Task: estimate the ML-r2SCAN+rVV10 with HSE06 band edges result for P63/mmc YCuO2(10-10) on P-3m1 BaMg2As2(0001).
Answer: valence band offset (YCuO2 relative to BaMg2As2) -1.75 eV

Task: estimate the ML-r2SCAN+rVV10 with HSE06 band edges result for a cubic ZnS(110)/MnTiO3(10-14) stack.
Answer: valence band offset (ZnS relative to MnTiO3) 0.32 eV